Surrogate-model predictions

P63/mmc magnesium(10-10) on top of P-3m1 discandium carbide (01-11) was studied in surrogate r2SCAN+rVV10, where its work of interfacial separation equals 1.6 J m-2.